Learned estimates of DFT results for possibly hypothetical materials (not simulated directly):

## Ca6Ti15Cd3C2N18 (P4/mmm)
ML-r2SCAN results
bulk modulus B0: 169 GPa

## La2ZnTiO6 (P21/c), N on O's site, in the growth that favours it most
ML-r2SCAN with HSE06 band edges results
remark: further charges may be stable
formation energy (EF = Eg/2): 1.98 eV